# Output of a DFT surrogate for real and hypothetical materials (not first-principles results)

glassy Ge26As13Te61 was studied in ML-r²SCAN (remark: a learned potential made the glass), where its low-frequency dielectric constant equals 24.
Within ML-r²SCAN, glassy 77Ta2O5·23Lu2O3 (remark: a learned potential made the glass) is found to have a low-frequency dielectric constant of 17.
Within ML-r²SCAN, amorphous Al68Sb32 oxide (remark: a learned potential made the glass) is found to have a low-frequency dielectric constant of 11.
Within ML-r²SCAN, glassy La0.9Lu0.1O1.206N0.196 (remark: a learned potential made the glass) is found to have a low-frequency dielectric constant of 26.